Learned estimates of DFT results for known or invented materials (not calculations).

With ML-DFT (r2SCAN), we obtain for the (120) surface of Cu4S3Se in Pmn21 a work function of 5.8 eV.
With ML-DFT (r2SCAN), we obtain for Nb$_2$V$_3$Ir (11$\bar{2}$0) in P6$_3$/mmc a work function of 4.0 eV.